None of the values below was calculated or measured; each is a machine-learned estimate of what the named method would yield. Some random noise has been added.

For the 1NN complex of Sb occupying one As site with the Mo interstitial in In0.5Ga0.5As, with In and Ga in alternate (001) planes (the real alloy is mostly random), we find the ML-predicted HSE06 defect binding energy (pair and separate parts all uncharged, positive means bound) to be 0.3 eV.
ML-predicted HSE06 pair binding energy (energy of the isolated neutral defects minus that of the neutral pair) for the N_i defect trapped at a vacant Si site in Si3N4 (P63/m): 5.6 eV.
Modelling substitutional Sb on the O site paired with C occupying one O site at nearest-neighbour distance in anatase TiO2 with ML-predicted HSE06, one finds that the binding energy (separated minus paired, all defects neutral) is about 2.0 eV.
We consider the C_i defect paired with a single Sc interstitial at nearest-neighbour distance in La2O3 (P-3m1), for which the ML-predicted HSE06 binding energy (energy released when two neutral defects form a neutral pair) is 3.3 eV.
Q: What is the ML-predicted HSE06 pair binding energy (neutral charge states, negative if unbound) for a pair of adjacent defects in litharge-type SnO comprising substitutional P on the Sn site and the C_O substitutional defect? A: about 1.51 eV.
Estimated binding energy (neutral pair relative to its separate neutral parts, positive if bound) for interstitial Ti and the Fe interstitial in adjacent positions in the orthorhombic Si2N2O lattice (ML-predicted HSE06): 2.6 eV.
In the ML-predicted HSE06 description of Se on the O sublattice and the Na_i defect on neighbouring sites in BeO (P63mc), the association energy (energy released on pairing, with all species neutral) is 0.25 eV.
Here the pair dissociation energy (energy needed to split the neutral pair into isolated neutral defects) for the nearest-neighbour configuration of an interstitial Au atom and one Bi atom in place of a host O atom in SnO is given by ML-predicted HSE06 as 0.01 eV.
We consider B on the Si sublattice directly beside As at a site normally held by C in SiC (F-43m) (remark: all defects neutral), for which the ML-predicted HSE06 pairwise binding energy is about 3.43 eV.
Our ML-predicted HSE06 estimate of the association energy (energy released on pairing, with all species neutral) for the nearest-neighbour configuration of a single As atom replacing N and the Zr_i defect in bulk hexagonal BN is 0.8 eV.
In this work, the binding energy (separated minus paired, all defects neutral) for interstitial Hf and interstitial B in adjacent positions in the zinc-blende InP lattice at the ML-predicted HSE06 level is 1.7 eV.
ML-predicted HSE06 association energy (energy released on pairing, with all species neutral) for the first-neighbour pair formed by the O monovacancy and the S-on-O substitution in HfO2 (Pca21): about 1.1 eV.
With ML-predicted HSE06, the defect binding energy (pair and separate parts all uncharged, positive means bound) for substitutional Se on the O site in the first coordination shell of one As atom in place of a host Be atom in wurtzite BeO is 1.1 eV.
Property: complex binding energy (sum of the two neutral formation energies minus that of the neutral pair); system: zinc-blende BAs with Ti occupying one B site sitting right next to an interstitial Ni atom; ML-predicted HSE06 value: 1.78 eV.
System: the Cl interstitial with the Cr_i defect as its nearest neighbour in rock-salt MgO; functional: ML-predicted HSE06; pair dissociation energy (energy needed to split the neutral pair into isolated neutral defects): 6.9 eV.
We report the ML-predicted HSE06 binding energy (cost of moving the two defects far apart, all species neutral) for one Nb atom in place of a host Ga atom and one Fe atom in an interstitial position on neighbouring sites in wurtzite GaN as 0.45 eV.
Evaluating the neutral-pair binding energy (positive when the pair is more stable than its separate neutral parts) for Ru occupying one Si site as a nearest neighbour of the Pd_i defect in SiC (F-43m) with ML-predicted HSE06 gives 2.6 eV.
